Estimates, from a fitted model

For each compound: ML-estimated Debye θ [K]; ML-estimated melting point [kelvin]
Sm2Hf2O7: 460, 2625
MnAlAg2: 250, 1219
Eu0.25La0.75S: 270, 2322
Rb2SnH2: 160, 649
CaPr2CoO6: 410, 1865
TaPdS5: 220, 1133
BaAu2Bi2: 130, 1073
Ce2TaFe: 160, 1073
LaLuCu4: 200, 1117
Na2.4Li0.6Bi: 210, 903
GaFeAsO: 320, 1404
Zn2CuAsSe4: 250, 1049
Mn1.8Sn2.2: 280, 1069
CaCu2O2: 320, 1578
CrInS2: 260, 1311
Ce3Ta3Co4Sn13Mo2: 260, 1488
HoBPd: 270, 1655
PrCuPb: 230, 1382
Re3Si7: 550, 2018
CaSi3Ni: 490, 1417
EuRu5Bi3: 200, 1406
SrMg2Cd3P4: 320, 1358
CeTa2: 150, 1846
LaPt2As2: 240, 1755
Sr2Mn2CuP2O2: 310, 1578
ErHfZr: 210, 1814
TaAl6V6: 510, 1717
Hg2Ru2Br7: 130, 631
Zr2Co0.7Cu0.3: 230, 1279
Na0.9Sb0.84Se0.98S0.02: 190, 793
YAl4Fe: 500, 1480
Rh6Co6C: 390, 1521